Estimated by a model fitted to DFT

Q: What does ML-estimated hybrid DFT (HSE06) give for the Fe(i)–La(Hf) center in monoclinic hafnium dioxide (P2_1/c)?
A: The binding energy (positive if they attract) (La_Hf(-1) + Fe_i(+2) → La_Hf–Fe_i(+1)) is 0.81 eV.

Q: What does ML-predicted hybrid DFT (HSE06) give for the H(i)–Ag(Ge) center in rutile germanium oxide?
A: The binding energy (positive if they attract) (Ag_Ge(-3) + H_i(+1) → Ag_Ge–H_i(-2)) is 1.8 eV.

Task: estimate the ML-estimated hybrid DFT (HSE06) result for the Co(i)–Mg(Zr) center in monoclinic zirconium oxide (P2_1/c).
Answer: binding energy (positive if they attract) (Mg_Zr(-2) + Co_i(+2) → Mg_Zr–Co_i(0)) 1.59 eV

Q: What does ML-hybrid DFT (HSE06) give for Ca on Ga's site next to Mo on Ga's site in beta-Ga2O3 (C2/m)?
A: The binding energy (positive if they attract) (between neutral defects) is 2.9 eV.

Task: estimate the surrogate hybrid DFT (HSE06) result for the Cl(i)–Ge(Si) center in elemental silicon.
Answer: binding energy (positive if they attract) (Fermi level at the valence band's top) -0.05 eV

Task: estimate the surrogate hybrid DFT (HSE06) result for the Ti(In)–Ca(In) center in bixbyite indium sesquioxide (Ia-3).
Answer: binding energy (positive if they attract) (between neutral defects) 2.56 eV

Q: What does ML-hybrid DFT (HSE06) give for the La(Ge)–C(Ge) center in germanium?
A: The binding energy (positive if they attract) (between neutral defects) is 1.06 eV.

Q: What does ML-predicted hybrid DFT (HSE06) give for the Fe(i)–F(i) center in α-quartz silicon(IV) oxide (P3_221)?
A: The binding energy (positive if they attract) (F_i(-1) + Fe_i(+1) → F_i–Fe_i(0)) is 1.57 eV.

Q: What does estimated hybrid DFT (HSE06) give for N on O's site next to N on O's site in rutile SnO2 (P42/mnm)?
A: The binding energy (positive if they attract) (N_O(0) + N_O(+2) → N_O–N_O(+2)) is 2.69 eV.

Task: estimate the ML-hybrid DFT (HSE06) result for the Cu(i)–Na(Be) center in wurtzite beryllium monoxide.
Answer: binding energy (positive if they attract) (Na_Be(-1) + Cu_i(+1) → Na_Be–Cu_i(0)) 1.12 eV

Task: estimate the ML-predicted hybrid DFT (HSE06) result for Ga on Al's site next to interstitial Li in alpha-Al2O3 (R-3c).
Answer: binding energy (positive if they attract) (Fermi level at mid-gap) 0.06 eV

Q: What does surrogate hybrid DFT (HSE06) give for interstitial Mn next to interstitial vanadium (V, which isn't a vacancy) in HfSiO4 (I41/amd)?
A: The binding energy (positive if they attract) (Fermi level at the valence band's top) is -2.82 eV.

Task: estimate the ML-hybrid DFT (HSE06) result for the C(i)–Hf(C) center in 4H-carborundum.
Answer: binding energy (positive if they attract) (Hf_C(+1) + C_i(+2) → Hf_C–C_i(+3)) 1.4 eV

Task: estimate the surrogate hybrid DFT (HSE06) result for the Cr(i)–Ge(Sc) center in cubic scandium(III) oxide.
Answer: binding energy (positive if they attract) (Fermi level at mid-gap) 0.23 eV

Q: What does ML-predicted hybrid DFT (HSE06) give for the Li(i)–Li(Ti) center in anatase titanium(IV) oxide (I4_1/amd)?
A: The binding energy (positive if they attract) (between neutral defects) is 2.97 eV.

Q: What does estimated hybrid DFT (HSE06) give for the S(O)–C(La) center in A-lanthanum(III) oxide?
A: The binding energy (positive if they attract) (between neutral defects) is 1.93 eV.